{"compound": "Li3Y5SbH15", "space_group": "P3112", "method": "ML-r2SCAN", "hole effective mass [m0]": 1.04}
{"compound": "MgNbB4", "space_group": "Pmmm, no. 47", "system": "(021) facet", "method": "ML-r2SCAN", "r2SCAN-calculated hydrogen adsorption energy ΔE_H [eV]": -1.08}
{"compound": "CeAg2Al2", "space_group": "P4/nmm, no. 129", "method": "ML-r2SCAN", "predicted band-gap energy [eV]": 0.00}
{"compound": "Al9Te10", "space_group": "P3m1", "method": "ML-r2SCAN+U", "remark": "without LO-TO splitting", "top zone-centre optical mode [1/cm]": 451}
{"compound": "RuOsTe4", "space_group": "P2/m", "method": "ML-r2SCAN", "hole effective mass [m0]": 0.47}
{"compound": "1L-PdSe2 contacted by CuZn(110)", "method": "ML-r2SCAN+rVV10 with HSE06 band edges", "remark": "this method failed a lab check", "Schottky barrier height for electrons [eV]": 0.94}
{"compound": "Rb6Al2Re2Pt3O14", "space_group": "C2/m, no. 12", "method": "ML-r2SCAN", "κL (avg., isotopically pure, 300 K, r2SCAN-BTE) [W/(m·K)]": 1.91}
{"compound": "titanium nitride (001) on a B-terminated rhombohedral MoB2-type molybdenum diboride (0001) substrate", "method": "ML-r2SCAN+rVV10", "remark": "this method failed a lab check", "W_sep [J/m²]": 2.20}
{"compound": "CuAgZn6", "space_group": "P4/mmm, no. 123", "method": "ML-r2SCAN", "bare plasma frequency ωpl [eV]": 8.79}
{"compound": "CsIn2", "space_group": "Pm-3m", "method": "ML-r2SCAN", "intraband plasma energy at the r2SCAN level [eV]": 3.57}
{"compound": "amorphous Hf83Ta11Si6 oxide", "method": "ML-r2SCAN with HSE06's shift", "remark": "a learned potential made the glass; this method failed a lab check", "predicted Tauc gap energy ET [eV]": 5.15}
{"compound": "Cu2GaLuO4", "space_group": "P-3m1", "system": "Si on Ga's site", "method": "ML-HSE06", "remark": "further charges may be stable", "(+1/0) level relative to the valence band maximum [eV]": 2.28}